1. orthorhombic Y3SiTe in #63: ML-r2SCAN elastic stiffness C44 37.8 GPa
2. monoclinic intermetallic Sr6IrZn5 in #10: ML-r2SCAN Im(ε) at 633 nm 9.5
3. orthorhombic intermetallic Ta6VIr in #38: ML-r2SCAN small-sphere absorption in water over the 400–700 nm range 12.9 μm²/μm³
4. orthorhombic copper cadmium germanium sulfide in #31, at 300 K: ML-r2SCAN median free path ℓ of the phonons that carry heat 142 nm
5. orthorhombic lanthanum samarium indium sulfide La2SmInS5 in #62: ML-r2SCAN ⟨ω_ph⟩ 160 cm⁻¹
6. hexagonal magnesium nickel antimonide Mg6NiSb2 in #189: ML-r2SCAN+rVV10 v_l 4.73 km/s
7. Ga2VRu3 in Pmma: ML-r2SCAN unscreened Drude plasma frequency ħω_p 3.97 eV
8. Mg4Au3Bi in R-3m: ML-r2SCAN elastic stiffness C33 92 GPa